Machine-learning estimates, not calculations

Fm-3m TmN(100)/P6$_3$mc PbI$_2$(0001) interface | estimated r2SCAN+rVV10 | work of separation 0.33 J m⁻²
Im-3m Fe(100)/F-43m CuBr(100) interface | estimated r2SCAN+rVV10 (remark: this method failed a lab check: work of separation) | work of separation 1.37 J m⁻²
P-31m Ta$_2$N(11-2-1)/Pn-3m Cu$_2$O(110) interface | estimated r2SCAN+rVV10 (remark: this method failed a lab check: work of separation) | work of separation 3.01 J m⁻²
P6$_3$/mcm Ti$_5$Si$_3$(10-10)/P-3m1 NiTe$_2$(0001) interface | estimated r2SCAN+rVV10 | work of separation 2.46 J m⁻²
P2/c GdTaO$_4$(010)/I4/mmm Tb$_2$O$_2$Te(103) interface | estimated r2SCAN+rVV10 | work of separation 0.99 J m⁻²
Im-3m W(100)/I4/mmm Ba$_2$PbO$_4$(110) interface | estimated r2SCAN+rVV10 (remark: this method failed a lab check: work of separation) | work of separation 4.08 J m⁻²
Pm-3m Ti$_3$AlC(100)/P4$_2$/mnm TiO$_2$(100) interface | estimated r2SCAN+rVV10 (remark: this method failed a lab check: work of separation) | work of separation 2.21 J m⁻²
Pnma Ni$_2$Ge(100)/Im-3m Fe(100) interface | estimated r2SCAN+rVV10 | work of separation 3.32 J m⁻²